# Properties predicted by machine learning (not first-principles results)

With ML-r2SCAN+rVV10, we obtain for the (001) surface of SrCaRu in C2/m a surface energy γ of 0.4 J/m^2. With ML-DD-RSH-CAM, we obtain for O vacancy in Fr3Na2UPa3O13 in Fd-3m (remark: further charges may be stable) a donor level (1+/0) above E_v of 4.4 eV. Calculations on amorphous SiO2–Y2O3–SrO (88.4 mol% SiO2, 5.3 mol% Y2O3, 6.3 mol% SrO) with an ML model of a learned potential yield a density ρ of 2.6 g/cm³. Calculations on Pnma LaInO3(100) on R-3m LaSb5O12(10-11) with ML-r2SCAN+rVV10 (remark: this method failed a lab check) yield an ideal work of separation of 1.4 J/m^2. Calculations on CaMg4Be2Au2O12 in Pmm2 with ML-r2SCAN+U (remark: without LO-TO splitting) yield a maximum zone-center phonon frequency (no LO-TO splitting) of 855 cm^-1. Calculations on AsBiS2Sc4 in P2/m with ML-DFT-r2SCAN yield a plasma energy ħω_p of 3.5 eV. Calculations on the dilute limit of Cu doping in face-centered cubic gold with ML-DFT-r2SCAN yield a ΔH_sol (elemental solute reference) of 0.0 eV. Calculations on migration of the Ni interstitial in FeNi3 in I4/mmm (path: the easiest) with ML-r2SCAN on a learned potential's paths yield an E_m of 0.2 eV. With ML-r2SCAN with HSE06's shift, we obtain for amorphous Ge29Sb24Se47 (at.%) (remark: a learned potential made the glass; this method failed a lab check) an estimated optical band gap (Tauc) of 0.8 eV. With ML-r2SCAN+rVV10 with HSE06 band edges, we obtain for the TaSe2–single-layer InSe interface (remark: this method failed a lab check) an electron injection barrier of 1.4 eV. Calculations on CoMn3Ni12Y4 in I4/m with ML-r2SCAN, quasi-harmonic to first order yield a r2SCAN-calculated average linear thermal expansivity at T = 300 K of 12 ppm/°C. Calculations on HfNbO19Sn2Ta2Y5 in P2_1 with ML-DFT-r2SCAN yield a shear modulus of 67 GPa. Calculations on the Ta_Ca + Ca_Ta antisite pair in Ca2Ta2O7 (calcium pyrotantalate) in Cmc2_1 (charge: 0) with ML-DFT-r2SCAN yield a formation energy of a close antisite pair of 2.5 eV. Calculations on Y (0001) bonded to Ta-terminated tungsten carbide-type TaN (10−11) with ML-r2SCAN+rVV10 (remark: this method failed a lab check) yield an ideal work of separation of 3.3 J/m^2. With ML-r2SCAN with HSE06 band edges, we obtain for a H interstitial defect (H_{i}) in BaGe3O9Si in R-3 (in the growth that favours it most) (remark: further charges may be stable) a midgap formation energy of 0.6 eV. With ML-r2SCAN+rVV10, we obtain for SiBr2 (silicon(II) bromide) in C2/c a shear modulus of 7 GPa.